Calculated results with some random noise added

Compound & Space group & System & Method & Remark & Result \\
\hline
rutile TiO2 & - & one H atom in an interstitial position directly beside Nb at a site normally held by Ti & approximate HSE06 & sensitive to the host's soft mode & neutral complex dissociation energy -0.4 eV \\
wurtzite AlN & P63mc & complex of Si on the Al sublattice and an extra N atom between lattice sites at nearest-neighbour separation & approximate HSE06 & - & complex binding energy for total charge 0 1.41 eV \\
monoclinic HfO2 & P21/c & Ca on Hf's site next to Ti on Hf's site & approximate HSE06 & the host may rearrange around Ca_Hf–Ti_Hf(0); the host may rearrange around Ca_Hf(0) & binding energy with pair and constituents neutral 0.73 eV \\
wurtzite ZnO & - & N on O's site next to S on O's site & approximate HSE06 & N_O–S_O can rearrange into a lower defect & charge-conserving binding energy for N_O(0) + S_O(0) → N_O–S_O(0) 0.48 eV \\
CdTe & F-43m & Cl_Te with a neighbouring V_Te in the +3 charge state, zinc-blende & approximate HSE06 & The guest and the vacancy have formal charges of one sign, so they may repel, and be kept together only by the definition; The lowest form's or the saddle's largest moves, in the smaller cell and then in HSE06, add up to over 0.8 Å, so HSE06's value is less sure & kinetic barrier to long-range diffusion (in all three dimensions) 1.08 eV \\
Ge & Fd-3m & -2 state of C_Ge + V_Ge complex, diamond-cubic & approximate HSE06 & - & migration barrier (in all three dimensions) 2.17 eV \\
alpha-Al2O3 & R-3c & N substituting for O adjacent to Zr substituting for Al & approximate HSE06 & - & binding energy (positive if they attract) (N_O(0) + Zr_Al(+1) → N_O–Zr_Al(+1)) -0.05 eV \\
α-quartz SiO2 & P3221 & Mg at a Si site next to a N_O substitution & approximate HSE06 & Mg_Si–N_O can rearrange into a lower defect & 0/-1 thermodynamic level below the CBM 4.62 eV \\
cubic GaAs & - & one Cu atom in place of a host Ga atom as a nearest neighbour of the H interstitial & approximate HSE06 & - & binding energy (positive if they attract) (Cu_Ga(-1) + H_i(+1) → Cu_Ga–H_i(0)) 1.11 eV \\
wurtzite GaN & - & missing Ga atom next to an extra, interstitial F atom & approximate HSE06 & v_Ga–F_i can rearrange into a lower defect; F_i can rearrange into a lower defect & binding energy (attraction positive) for v_Ga(0) + F_i(-1) → v_Ga–F_i(-1) 2.06 eV \\
bixbyite Sc2O3 & - & F on O's site next to N on O's site & approximate HSE06 & - & binding energy (positive if they attract) (F_O(+1) + N_O(+1) → F_O–N_O(+2)) 0.29 eV \\
zinc-blende InP & F-43m & complex of Se in place of one P atom and a missing P atom & approximate HSE06 & the host may rearrange around Se_P–v_P(0) & binding energy, neutral complex from neutral partners 1.25 eV \\
rhombohedral LaAlO3 & - & N at a site normally held by O immediately neighbouring a vacant Al site & approximate HSE06 & - & +2/+1 charge-state transition energy above the VBM 1.79 eV \\
C & Fd-3m & vacancy-mediated sulfur diffusion, diamond-cubic, on C's site, paired with a vacancy of C, charge 0 & approximate r2SCAN & The program warned of excitonic_instability at the lowest form or on the highest hop, so an electronic state may not be the lowest & diffusion barrier (in all three dimensions) 7.95 eV \\
beta-Ga2O3 & C2/m & Li_Ga-H_i complex & approximate HSE06 & - & fixed-charge binding energy for Li_Ga(-1) + H_i(+1) → Li_Ga–H_i(0) 1.24 eV \\
Si2N2O & Cmc21 & C(i) with charge 0, orthorhombic & approximate r2SCAN & At the highest saddle the closed shell isn't the lowest electronic state & diffusion barrier (in all three dimensions) 3.58 eV \\
monoclinic ZrO2 & - & C_O-La_Zr pair & approximate HSE06 & the host may rearrange around C_O–La_Zr(+5); C_O–La_Zr(+5) may not be converged & +5/+3 charge-state transition energy above the VBM 2.89 eV \\
fluorite CaF2 & - & Na on Ca's site next to Na on Ca's site & approximate HSE06 & - & pair binding energy at total charge -1 -0.13 eV \\
4H-SiC & P63mc & N on C's site next to interstitial O & approximate HSE06 & - & fixed-charge binding energy for N_C(+1) + O_i(0) → N_C–O_i(+1) 0.45 eV \\
rock-salt MgO & - & F interstitial [-1] & approximate r2SCAN & - & migration barrier (in all three dimensions) 0.57 eV \\
HfZrO4 & Pc & single Ti atom replacing Hf in the first coordination shell of one Sr atom in place of a host Hf atom, an ordered alloy & approximate HSE06 & - & thermodynamic -3/-4 level above the valence band 5.13 eV \\
cuprite Cu2O & - & nitrogen replacing an oxygen atom beside chlorine replacing an oxygen atom & approximate HSE06 & Cl_O–N_O can rearrange into a lower defect & +1/0 charge-state transition energy above the VBM -0.54 eV \\
GeO2 & P3121 & -1 state of N_O + V_O complex, α-quartz & approximate r2SCAN & At the highest saddle the closed shell isn't the lowest electronic state & migration barrier (in all three dimensions) 3.34 eV \\
β-Si3N4 & - & substitutional Ti on the Si site in the first coordination shell of a single Ge atom replacing Si & approximate HSE06 & - & transition level for 0/-1 relative to the VBM 3.48 eV \\